Machine-learning estimates, not calculations

{"compound": "bulk 2H-WSe2", "system": "O replacing a Se atom beside C on the Se site", "method": "ML-predicted HSE06", "remark": "shallow levels aren't counted", "depth of the 0/-1 level below the CBM [eV]": 0.99}
{"compound": "zinc-blende GaAs", "system": "nearest-neighbor pair of Cu in place of one Ga atom and Ca at a Ga site", "method": "surrogate HSE06", "fixed-charge binding energy (q = -2) [eV]": -0.11}
{"compound": "HfZrO4", "space_group": "Pc", "system": "single Ti atom replacing Hf with Li at a site normally held by Zr as its nearest neighbour, an ordered alloy", "method": "estimated HSE06", "binding energy of the complex formed via Li_Zr(+1) + Ti_Hf(+1) → Li_Zr–Ti_Hf(+2) [eV]": 0.35}
{"compound": "α-quartz SiO2", "system": "nearest-neighbour configuration of F occupying one O site and an extra Li atom between lattice sites", "method": "estimated HSE06", "E_B (neutral) [eV]": 4.28}
{"compound": "β-Ga2O3", "system": "nearest-neighbor pair of a Cu atom at an interstitial site and interstitial Co", "method": "estimated HSE06", "remark": "shallow levels aren't counted", "ε(+2/0) − E_V [eV]": 3.69}
{"compound": "hafnon (HfSiO4)", "system": "complex of substitutional P on the Si sublattice and a F atom at an interstitial site", "method": "ML-estimated HSE06", "remark": "shallow levels aren't counted", "+1/0 thermodynamic level (from VBM) [eV]": 0.99}
{"compound": "Y3Al5O12", "space_group": "Ia-3d", "system": "interstitial molybdenum diffusion, garnet, charge +2", "method": "ML-r2SCAN", "migration barrier [eV]": 1.2}
{"compound": "cubic Y2O3", "space_group": "Ia-3", "system": "Ge on Y's site next to Sr on Y's site", "method": "ML-estimated HSE06", "remark": "shallow levels aren't counted", "charge transition level (+2/+1) below the conduction band minimum [eV]": 5.23}
{"compound": "bixbyite In2O3", "system": "Be on In's site next to C on O's site", "method": "ML-HSE06", "binding energy (positive if they attract) (Fermi level at the host's own trapped hole's level) [eV]": 2.47}
{"compound": "diamond cubic Si", "space_group": "Fd-3m", "system": "one N atom in place of a host Si atom directly beside a single Na interstitial", "method": "surrogate HSE06", "equilibrium binding energy at mid-gap [eV]": 0.8}
{"compound": "zinc-blende GaP", "space_group": "F-43m", "system": "Be substituting for Ga next to the Cu interstitial", "method": "estimated HSE06", "binding energy (positive if they attract) (Fermi level at the conduction band's bottom) [eV]": 0.14}
{"compound": "wurtzite AlN", "system": "As_Al-Sc_Al pair", "method": "ML-HSE06", "remark": "shallow levels aren't counted", "+1/0 transition level relative to the CBM (downward) [eV]": 2.53}
{"compound": "4H-SiC", "system": "complex of B substituting for C and substitutional Hf on the C sublattice", "method": "ML-HSE06", "neutral complex dissociation energy [eV]": 1.65}
{"compound": "zinc-blende BAs", "system": "complex of Be on the B site and a Ta atom occupying a B site", "method": "estimated HSE06", "remark": "shallow levels aren't counted", "0/-1 thermodynamic level (from VBM) [eV]": 1.68}
{"compound": "monoclinic HfO2", "system": "In_Hf substitutional defect adjacent to Re occupying one Hf site", "method": "ML-HSE06", "remark": "shallow levels aren't counted", "transition level above valence band (0/-1) [eV]": 3.95}
{"compound": "anatase (TiO2)", "system": "nearest-neighbor pair of interstitial Cr and an Al atom occupying a Ti site", "method": "ML-estimated HSE06", "binding energy when E_F lies at mid-gap [eV]": 0.77}
{"compound": "SnO", "space_group": "P4/nmm", "system": "Be_int(+2), tetragonal", "method": "ML-r2SCAN", "migration barrier [eV]": 0.78}
{"compound": "ZrSiO4", "space_group": "I41/amd", "system": "Re on Si's site next to interstitial Be", "method": "ML-HSE06", "remark": "shallow levels aren't counted", "transition level above valence band (-2/-3) [eV]": 6.29}
{"compound": "diamond-cubic Ge", "space_group": "Fd-3m", "system": "complex of the Zn-on-Ge substitution and the Al-on-Ge substitution at nearest-neighbour separation", "method": "ML-HSE06", "remark": "shallow levels aren't counted", "transition level for -1/-2 relative to the VBM [eV]": 0.28}
{"compound": "crystalline InGaZnO4, with Ga and Zn ordered in rows", "system": "Nb-on-Zn substitution paired with one Y atom in place of a host Zn atom at nearest-neighbour distance", "method": "estimated HSE06", "neutral binding energy [eV]": -0.14}
{"compound": "cubic ZnSe", "system": "Lu occupying one Zn site immediately neighbouring an extra Cr atom between lattice sites", "method": "surrogate HSE06", "remark": "shallow levels aren't counted", "(+3/+2) level measured from the valence band maximum [eV]": 0.13}
{"compound": "Si2N2O", "system": "interstitial Ti atom [+1], orthorhombic", "method": "ML-estimated r2SCAN", "long-range migration barrier [eV]": 0.72}
{"compound": "diamond", "system": "nearest-neighbor pair of Sn at a C site and In at a C site", "method": "estimated HSE06", "remark": "shallow levels aren't counted", "transition level above valence band (+1/0) [eV]": 3.01}
{"compound": "TaN", "space_group": "P-6m2", "system": "N-site Na with an adjacent N vacancy, WC-type", "method": "ML-r2SCAN", "energy barrier for diffusion (excluding formation) [eV]": 4.47}
{"compound": "alpha-Al2O3", "system": "nearest-neighbor pair of an extra, interstitial Cu atom and interstitial Cu", "method": "surrogate HSE06", "remark": "shallow levels aren't counted", "0/-2 ionization level above the VBM [eV]": 7.74}
{"compound": "In0.5Ga0.5As, with In and Ga in alternate (001) planes (the real alloy is mostly random)", "system": "substitutional selenium on the arsenic sublattice paired with interstitial copper", "method": "ML-estimated HSE06", "neutral-state association energy [eV]": -0.28}
{"compound": "Nb", "space_group": "Im-3m", "system": "Fe on the Nb site paired with a Nb vacancy, bcc", "method": "ML-predicted r2SCAN", "migration energy [eV]": 1.05}
{"compound": "bulk 2H-MoS2", "system": "nearest-neighbor pair of Zn at a Mo site and Ge substituting for Mo", "method": "estimated HSE06", "remark": "shallow levels aren't counted", "energy of the 0/-1 transition below the conduction band bottom [eV]": 1.21}
{"compound": "wurtzite GaN", "space_group": "P63mc", "system": "first-neighbour pair formed by O at an interstitial site and the Sn-on-Ga substitution", "method": "ML-predicted HSE06", "binding energy at E_F = the valence band's top [eV]": -0.42}
{"compound": "β-Si3N4", "system": "Zn_Si-Be_i pair", "method": "surrogate HSE06", "binding energy with the Fermi level at mid-gap [eV]": 3.48}
{"compound": "rutile GeO2", "system": "extra, interstitial Cu atom beside Ga substituting for Ge", "method": "ML-estimated HSE06", "pair binding energy for a Fermi level at mid-gap [eV]": 1.06}
{"compound": "baddeleyite (ZrO2)", "system": "Y-on-Zr substitution adjacent to the Be-on-Zr substitution", "method": "surrogate HSE06", "pair binding energy (Be_Zr(+1) + Y_Zr(-1) → Be_Zr–Y_Zr(0)) [eV]": 1.17}